compound	space group	functional	predicted SOC-corrected band gap [eV]
LiCaBi	F-43m	ML-hybrid DFT (HSE06)	1.1
KInPaCl6	P-31c	ML-r2SCAN+rVV10	1.0
La2InSi2	P4/mbm	ML-DFT (r2SCAN)	0.0
CoSn3IrRhS2	P1	ML-DFT (r2SCAN)	0.0
Ba9NpU2Tl3S18	R-3c	ML-r2SCAN+rVV10	0.7
La4Pb3O9	P-43n	ML-hybrid DFT (HSE06)	3.3
Sn3Bi2P	P4/nmm	ML-r2SCAN+rVV10	0.0
ZnInGeN3	P2/m	ML-B3LYP	2.0
Ag2Ca(CO3)2	R-3m	ML-hybrid DFT (HSE06)	3.6
Ac5S7	C2/m	ML-r2SCAN+rVV10	0.0
C8H16HgAs6Se2	R-3	ML-r2SCAN+rVV10	2.1
Al3WO6(BO3)	P63	ML-hybrid DFT (HSE06)	4.8
Ba4LaTlGePbBr10	P-31c	ML-hybrid DFT (HSE06)	2.7
CaTi(AlO3)2	R-3	ML-DFT (r2SCAN)	4.1
Co12IrIn3	P4/mmm	ML-DFT (r2SCAN)	0.0
RhPtSe6	P-1	ML-hybrid DFT (HSE06)	0.2